Estimates for ideal, clean interfaces

formula & functional & remark & W$_{sep}$ [J/m²] \\
\hline
hexagonal MnBi(10-10)/antiperovskite Ti$_{3}$InN(100) interface & ML-estimated r2SCAN+rVV10 & - & 1.9 \\
Zr(0001) on Ti-ended Ti$_{5}$Si$_{3}$(10−11) & ML-estimated r2SCAN+rVV10 & this method has passed no lab check, and failed one on pairs that react & 3.6 \\
tetragonal Mo$_{5}$Ge$_{3}$(100)/NaCl-type ThGe(100) interface & ML-estimated r2SCAN+rVV10 & - & 2.1 \\
tetragonal Sr$_{2}$TiO$_{4}$(001)/PbFCl-type BaHBr(001) interface & ML-estimated r2SCAN+rVV10 & - & 0.3 \\
hexagonal NbN(10-11)/orthorhombic TlF$_{3}$(010) interface & ML-estimated r2SCAN+rVV10 & this method failed a lab check: work of separation & 6.4 \\
P63/mmc Ti2InN(10-10) on Fm-3m Al(100) & ML-estimated r2SCAN+rVV10 & - & 1.6 \\
Fm-3m ErSb(100) on P4132 Mo3Al2C(100) & ML-estimated r2SCAN+rVV10 & - & 2.3 \\
orthorhombic Co$_{2}$Si(100)/orthorhombic ZnSiN$_{2}$(010) interface & ML-estimated r2SCAN+rVV10 & this method failed a lab check: work of separation & 2.8 \\
hexagonal ZrB$_{2}$(0001)/cubic V$_{3}$Si(111) interface & ML-estimated r2SCAN+rVV10 & - & 5.9 \\
P-6m2 ZrTe(10-11) on I4/mmm La2BiO2(103) & ML-estimated r2SCAN+rVV10 & - & 1.6 \\
cubic CaO(100)/cubic MgTe$_{2}$(110) interface & ML-estimated r2SCAN+rVV10 & - & 0.4 \\
cubic NbC(100)/MoSi2-type OsAl$_{2}$(001) interface & ML-estimated r2SCAN+rVV10 & this method failed a lab check: work of separation & 3.8 \\
tetragonal PdHg(101)/cubic HfC(100) interface & ML-estimated r2SCAN+rVV10 & - & 1.7 \\
I4/mmm TiAl3(101) on P6322 Ni3N(10-11) & ML-estimated r2SCAN+rVV10 & - & 4.6 \\
C15 YPt$_{2}$(111)/anti-ThCr2Si2-type Gd$_{2}$BiO$_{2}$(001) interface & ML-estimated r2SCAN+rVV10 & - & 3 \\
orthorhombic ScGe(111)/hexagonal TaB$_{2}$(0001) interface & ML-estimated r2SCAN+rVV10 & - & 3.6 \\
Fm-3m NbC(100) on Cmce Ga(111) & ML-estimated r2SCAN+rVV10 & - & 1.5 \\
Fm-3m Cu(110) on P6/mmm ZrB2(0001) & ML-estimated r2SCAN+rVV10 & - & 3.8 \\
tetragonal Ir$_{3}$Si(001)/tetragonal SmSF(001) interface & ML-estimated r2SCAN+rVV10 & this method failed a lab check: work of separation & 2.2 \\
SiO$_{2}$(101) (I-42d)/chalcopyrite CuBS$_{2}$(103) interface & ML-estimated r2SCAN+rVV10 & - & 2 \\
CsCl-type YbIn(100)/sulvanite-type Cu$_{3}$TaTe$_{4}$(100) interface & ML-estimated r2SCAN+rVV10 & this method failed a lab check: work of separation & 1.5 \\
tetragonal FePd(101)/tetragonal InBi(102) interface & ML-estimated r2SCAN+rVV10 & - & 1.8 \\
P63/mmc Zn(10-10) on P63/mmc Ru(0001) & ML-estimated r2SCAN+rVV10 & - & 4.1 \\
P63/mmc Re(0001) on F-43m ZnTe(110) & ML-estimated r2SCAN+rVV10 & this method failed a lab check: work of separation & 1.8 \\